ML estimates for possibly hypothetical materials (not first-principles results).

With ML-r2SCAN meta-GGA, we obtain for Ho8Mn3FeGe8 (C2/m) a T<sub>Debye</sub> of 315 K.

Calculations on MnCrNiAs (No. 140) with ML-r2SCAN meta-GGA yield a highest spin moment in any atom-centred sphere of 3.71 Bohr magnetons.

Calculations on Mg<sub>3</sub>Cu<sub>2</sub>CoIn<sub>3</sub> (No. 189) with ML-r2SCAN meta-GGA yield a worst-axis resistivity scaling figure of merit ρ<sub>0</sub> × λ of 21.9 ×10⁻¹⁶ Ω m².

With ML-r2SCAN+rVV10, we obtain for CsHf<sub>2</sub>V<sub>3</sub>O<sub>12</sub> (No. 167) a crystal density of 4.58 g/cc.

With ML-r2SCAN+rVV10, we obtain for MnSc<sub>2</sub>InTe<sub>4</sub> (No. 63) a spin-orbit-corrected formation energy per atom of -0.98 eV per atom.

Calculations on a S substitutional on N (S<sub>N</sub>) in ScZnGeN<sub>3</sub> (No. 86) (growth conditions most conducive to defect formation) with ML-r2SCAN with HSE06 band edges (remark: further charges may be stable) yield an E<sub>f</sub>(q = -1, E<sub>F</sub> = E<sub>VBM</sub>) of 5.81 eV.

Calculations on Ca<sub>3</sub>AlCNCl<sub>2</sub> (No. 62) with ML-HSE06 hybrid DFT yield a linear birefringence of 0.106.

With ML-r2SCAN meta-GGA, we obtain for ZnGd<sub>3</sub>N<sub>4</sub> (No. 221) a magnetic moment per atom of 1.924 μB/atom.